Estimated by a model fitted to DFT

Q: What does ML-estimated HSE06 give for B replacing Hf neighboring S replacing O in monoclinic HfO2 (#14) (remark: shallow levels aren't counted)?
A: The charge-state transition level (-/2-) referenced to the VBM is 5.5 eV.